Surrogate-model predictions

With ML-HSE06, we obtain for the Li_Si substitutional defect immediately neighbouring the Na-on-Si substitution in 3C-SiC a binding energy for Li_Si(-1) + Na_Si(-1) → Li_Si–Na_Si(-2) of 0.46 eV.

Calculations on an interstitial Cu atom as a nearest neighbour of the Se-on-O substitution in monoclinic HfO2 with ML-estimated HSE06 yield a binding energy (positive if they attract) (Fermi level at the host's own trapped hole's level) of -3.27 eV.

With ML-predicted HSE06, we obtain for the Hf_Ga-Zn_Ga complex in wurtzite GaN a charge-conserving binding energy for Hf_Ga(+1) + Zn_Ga(-1) → Hf_Ga–Zn_Ga(0) of 0.57 eV.